compound, space group, functional, effective mass of electrons [m0]
Cu4Hg3Bi4SeS11, P21, ML-r²SCAN, 0.43
SrCu2SnSe4, I222, ML-r2SCAN+rVV10, 0.42